README: all listed values are machine-learned estimates of what the stated method would give and should not be cited as calculations or measurements. Some random noise has been added.

Estimated segregation energy (minimum dopant energy over interface sites minus its energy within the semiconductor) for the Cl interstitial at the Y/Si(111) interface (remark: an idealized interface) (ML-estimated r2SCAN): -5.9 eV.
System: the vacancy-centred TeV cluster in Ge (Fd-3m) after capturing one Hf atom in an interstitial position; functional: ML-estimated HSE06; incremental binding energy (separate cluster and interstitial minus the combined complex, all neutral): 2.6 eV.
Within ML-estimated r2SCAN, the separation energy per unit area (after relaxation, impurity kept on the side that minimizes the energy) for the Pd(001)/rutile-type TiO2(110) interface after the addition of 0.95 ML of B (remark: not checked against measurements) comes to 1.0 J/m2.
Q: What is the ML-estimated HSE06 neutral binding energy (referenced to the two isolated neutral defects, positive if pairing is favoured) for a pair of adjacent defects in Si (Fd-3m) comprising the Li_i defect and a substitutional Hf atom? A: 0.3 eV.
For the nearest-neighbour pair of Nb occupying one Ge site and Sc substituting for Ge in SiGe (F-43m), the neutral binding energy (referenced to the two isolated neutral defects, positive if pairing is favoured) expected from ML-estimated HSE06 is 1.22 eV.
Note on the Mo_i defect and one Bi atom in place of a host O atom in adjacent positions in the fluorite CeO2 lattice: binding energy (neutral pair relative to its separate neutral parts, positive if bound) with ML-estimated HSE06 is about 1.6 eV.
Within the ML-estimated r2SCAN approximation, the segregation energy for the C_Si substitutional defect at the interface that Si(001) forms with NiGe (MnP type) (remark: an idealized interface) takes the value -0.8 eV.
